Learned estimates of DFT results for known or invented materials

crystal & symmetry & system & theory & remark & result \\
\hline
Rh (111) bonded to Co2Si-structured Ni$_{2}$Si (210) & - & - & ML-r²SCAN+rVV10 & this method failed a lab check & work of separation 4.5 J/m^2 \\
Sr$_{4}$SiP$_{4}$ & P4$_{2}$/nmc, tetragonal & - & ML-r²SCAN+rVV10 & - & average electron effective mass 0.6 m₀ \\
AuCu/GaN (0001) interface & - & - & ML-DFT (r2SCAN) & - & interfacial energy per unit area (γ$_{int}$) 1.4 J/m^2 \\
Pb (001) bonded to Zr-ended orthorhombic perovskite-structured SrZrO$_{3}$ (010) & - & - & ML-r²SCAN+rVV10 with HSE06 band edges & - & n-type SBH 2.0 eV \\
amorphous Ta68Si19Fe13 oxide & - & - & ML-r²SCAN with HSE06's shift & a learned potential made the glass; this method failed a lab check & estimated Tauc optical gap 4.7 eV \\
Ti$_{9}$Y$_{3}$La$_{2}$N$_{8}$ & I$\bar{4}$2d, tetragonal & (110)-oriented surface & ML-DFT (r2SCAN) & - & surface energy σ 1.5 J/m^2 \\
HgCuP2O7 & C2/c & at 300 K & ML-DFT (r2SCAN) & - & phonon thermal conductivity of the isotopically pure crystal 1.6 W/mK \\
Ni$_{2}$In/BeTe (110) interface & - & - & ML-DFT (r2SCAN) & - & interfacial energy per unit area (γ$_{int}$) 0.4 J/m^2 \\